Within ML-DFT-HSE06, BiAlF6 (R-3) is found to have a predicted band gap of 6.90 eV.
Within ML-DFT-HSE06, N6 Nb1 Si2 Ta1 (Pmc2_1) is found to have a predicted band gap of 2.22 eV.
F6 Sn1 Zn1 (R-3) was studied in ML-DD-r2SCANH with spin-orbit coupling, where its predicted band gap equals 10.04 eV.
Cu2HfO3 (Pmmn) was studied in ML-DFT-HSE06, where its predicted band gap equals 2.52 eV.
Within ML-DFT-HSE06, Cs2 F3 I1 (Ibam) is found to have a predicted band gap of 4.08 eV.
Within ML-DFT-HSE06, CsK3Rb2Re6O24 (Cc) is found to have a predicted band gap of 5.15 eV.
Within ML-DFT-HSE06, B12 C6 Co3 Fe4 Pd3 Rh2 (Cmmm) is found to have a predicted band gap of 0.00 eV.
Cs1 O2 Sc4 Si1 Te2 (P4/mmm) was studied in ML-DFT-HSE06, where its predicted band gap equals 0.00 eV.